formula & space group & functional & result \\
\hline
In2GeS & I-42d & ML-r²SCAN+rVV10 & direction-averaged coefficient of linear thermal expansion (CLTE) at 300 K 6.6 ppm/K \\
ScZr5N8 & C2/m & ML-r2SCAN meta-GGA & direction-averaged coefficient of linear thermal expansion (CLTE) at 300 K 7.3 ppm/K \\
Er3NiAl3Ge2 & P-62m & ML-r²SCAN, quasi-harmonic to first order & mean linear thermal expansion coefficient at 300 K from r2SCAN 11.9 ppm/K \\
GaZnN2 & P4/mmm & ML-r2SCAN meta-GGA & direction-averaged coefficient of linear thermal expansion (CLTE) at 300 K 11.9 ppm/K \\
MgZn7O8 & P3m1 & ML-r2SCAN meta-GGA & direction-averaged coefficient of linear thermal expansion (CLTE) at 300 K 4.1 ppm/K \\
NiAs2O4 & P4_2/mbc & ML-r2SCAN meta-GGA & direction-averaged coefficient of linear thermal expansion (CLTE) at 300 K 9.2 ppm/K \\
Sr5La5LuNi4O20 & P1 & ML-r²SCAN, quasi-harmonic to first order & mean linear thermal expansion coefficient at 300 K from r2SCAN 11.0 ppm/K \\
Zr7MnCo12CuSn7 & F-43m & ML-r²SCAN, quasi-harmonic to first order & mean linear thermal expansion coefficient at 300 K from r2SCAN 9.9 ppm/K \\